Estimates, from a fitted model

Columns: ML-estimated mean atomic volume [Å³ per atom]; ML-estimated Debye temperature Θ_D [kelvin]; ML-estimated bulk modulus [gigapascals]
LiZr2Ga2: 18.6 351 96
La5Mn6O4S6.95Cr0.05: 18.6 290 76
H6N6SI2: 14.4 185 11.8
Rb7Eu2Sn2Br21: 36 119 12.4
Ir0.95Rh0.05N2: 9.2 570 341
Yb2Sm3Al3O12: 11.8 503 176
Ba2RuO5: 16.0 290 78
KLaP2H4CO7: 12.2 349 38.6
Sr2Ni(OK)6: 20 296 45.8
CeSc0.8Tb0.2Si: 25 273 60
LaBiTeO6: 15.0 340 121
Li6O29Si6Sr4Ti5: 11.5 601 98
K3Na3Li4S5: 21 363 31.0
PdNdBi2O7: 13.8 320 122
BaAs2O4: 18.1 244 29.3
As3H3SeO5: 13.8 228 22.6
Li2AgFeC6N6: 16.2 273 32.1
DyH6Cl3O3: 13.6 266 26.2
VTe2Sn: 26 181 44.4
Lu2Ga9Pd3: 16.9 284 109
YFeSn: 21 295 82
Na6MgSn2 (C2/m, #12): 29 238 21.4
KSSi2O7: 13.8 470 42.4
CdAgSbSe3: 25 162 36.7
K2Pr2Al2O7: 14.4 445 100
K2Fe2P2O7F2: 13.6 430 61
Dy2Te4SeS14: 26 196 23.9
Rb4In21O25: 16.6 298 91
K5SiAs3: 31 196 19.7
CsKP2WO9: 16.3 297 37.2
V9Cu9S16: 15.4 317 96
KBaSeIO4 (P-1, #2): 21 202 28.5